# Values estimated by a neural network for possibly hypothetical materials (not calculations)

Within ML-r2SCAN+U, YMnCuO₆ (P3̄1c, no. 163) is found to have an electron effective mass of 4.9 m_e. Li₉Y₄Sc₂In₃Se₁₈ (C2/m, no. 12) was studied in ML-DFT (r2SCAN), where its hole mass equals 0.84 m_e. Within ML-hybrid DFT (HSE06), zirconium on the scandium site in ScSbTe₃ (Pnma, no. 62) (remark: further charges may be stable) is found to have a transition level above valence band (+1/0) of 0.99 eV. Within ML-r2SCAN+rVV10 with HSE06 band edges, the ScPdSb(110) (F4̄3m)/KAgO(110) (I4/mmm) interface is found to have a valence offset (film less substrate) of 2.79 eV.